RhSn<sub>6</sub>V<sub>10</sub> (space group P-31m) was studied in ML-r2SCAN, where its current spin polarisation P equals -6 %.